ML estimates for known or invented materials.

When monolayer HfSe2 on Pd(100) is calculated with ML-r2SCAN+rVV10 with HSE06 band edges (remark: this method failed a lab check), the electron barrier is 0.39 eV. We ran ML-r2SCAN+rVV10 with HSE06 band edges on monolayer α-In2Se3 (tetrahedral In down) on Ni(100) (remark: this method failed a lab check) and found that its electron barrier is 0.23 eV. We ran ML-r2SCAN+rVV10 with HSE06 band edges on Rh (100)/monolayer SnO (remark: this method failed a lab check) and found that its electron barrier is 2.08 eV. We ran ML-r2SCAN+rVV10 with HSE06 band edges on monolayer WSe2 on Zr(10-10) (remark: this method failed a lab check) and found that its electron barrier is 0.75 eV. When Ca2N/monolayer WSi2N4 is calculated with ML-r2SCAN+rVV10 with HSE06 band edges (remark: this method failed a lab check), the electron barrier is 0.20 eV. When HfSiS/monolayer GaTe is calculated with ML-r2SCAN+rVV10 with HSE06 band edges (remark: this method failed a lab check), the electron barrier is 1.14 eV. We ran ML-r2SCAN+rVV10 with HSE06 band edges on Rh (100)/monolayer ZrS2 (remark: this method failed a lab check) and found that its electron barrier is 0.68 eV. We ran ML-r2SCAN+rVV10 with HSE06 band edges on PtTe/monolayer PtSe2 (remark: this method failed a lab check) and found that its electron barrier is 0.84 eV.